Machine-learning estimates, not calculations

ML-estimated HSE06 gives the 1NN complex of the Mg-on-Zn substitution with substitutional Mo on the Zn site in zinc-blende ZnS in F-43m (remark: shallow levels aren't counted) a E(+2/+1) − E_VBM of 1.08 eV.
estimated r2SCAN predicts that mobile interstitial Ge [+2] in Al2O3 in C2/m (θ-phase) has a migration barrier of 0.84 eV.
ML-predicted HSE06 gives the Mg_Al-Si_N pair in wurtzite AlN a complex binding energy with E_F at the conduction band's bottom of -0.71 eV.
ML-estimated HSE06 gives substitutional Mn on the Hf sublattice diffusing with a Hf vacancy with charge -1 in HfO2 (polar orthorhombic) a rate-limiting migration barrier of 2.92 eV.